{"formula": "HfH(101) surface", "sg": "#131", "xc": "ML-BEEF-vdW, on RPBE's structures", "adsorption energy ΔE_O calculated with the BEEF-vdW functional [eV]": -3.0}
{"formula": "As₂Ta₉Te₆(10-10) surface", "sg": "#189", "xc": "ML-BEEF-vdW, on RPBE's structures", "adsorption energy ΔE_H calculated with the BEEF-vdW functional [eV]": -0.9}
{"formula": "AlScB₄(10-11) surface", "sg": "#191", "xc": "ML-r2SCAN meta-GGA", "chlorine adsorption energy calculated with the r²SCAN functional [eV]": -2.3}
{"formula": "Sr3HfZr3TiC8", "sg": "P2/c", "case": "(100) surface", "xc": "ML-RPBE", "DFT (RPBE) adsorption energy for H* [eV]": -0.7}